Estimates, from a fitted model

Columns: ML-estimated refractive index; ML-estimated band gap [eV]
CaZn3SiN4 (I41/a): 2.30, 2.83
NaHgCl2.97Br0.03H4O2: 1.65, 4.13
Na<sub>8</sub>PtS<sub>6</sub>: 2.05, 1.76
BiBS<sub>3</sub>: 2.92, 1.82
Mg<sub>0.95</sub>Cu<sub>0.05</sub>Cr<sub>2</sub>O<sub>4</sub>: 2.07, 2.85
K<sub>4</sub>GaNiF<sub>9</sub>: 1.39, 5.44
Mg<sub>0.6</sub>Ni<sub>1.4</sub>SiO<sub>4</sub>: 1.82, 4.60
Li<sub>2</sub>SO<sub>3.8</sub>I<sub>0.2</sub> (P2<sub>1</sub>/c, no. 14): 1.51, 6.96
BeAlGeO<sub>4</sub>(OH): 1.71, 6.38
CoI4NCl3: 2.44, 1.83
Zn<sub>2</sub>La<sub>2</sub>O<sub>5</sub>: 2.08, 4.09
Cs<sub>3</sub>PO<sub>4</sub> (cesium phosphate) (P6<sub>3</sub>, no. 173): 1.63, 5.61
Zn<sub>0.91</sub>Fe<sub>0.09</sub>Al<sub>2</sub>O<sub>4</sub>: 1.77, 4.84
Zr<sub>0.95</sub>Y<sub>0.05</sub>Br<sub>2.87</sub>: 1.13, 0.93
EuO<sub>12</sub>Y<sub>3</sub>Zr<sub>3</sub>: 2.02, 3.50
GeMoO<sub>4</sub>: 2.40, 1.39
RbBr<sub>0.95</sub>Cl<sub>0.05</sub>: 1.56, 7.03
Ba<sub>2</sub>TiSi<sub>2</sub>S<sub>8</sub>: 2.28, 2.26
BaBSF (Cmme, no. 67): 2.04, 3.21
Pb<sub>0.99</sub>Na<sub>0.01</sub>O<sub>1.968</sub>: 2.38, 1.68
DyCBr<sub>6</sub>: 1.89, 3.65
Ca<sub>2</sub>TiSi<sub>2</sub>O<sub>8</sub> (P4bm, no. 100): 1.76, 4.83
YbTa<sub>3</sub>O<sub>9</sub> (P2<sub>1</sub>/m, no. 11): 2.14, 3.78
ZrCuF<sub>6</sub>: 1.44, 4.01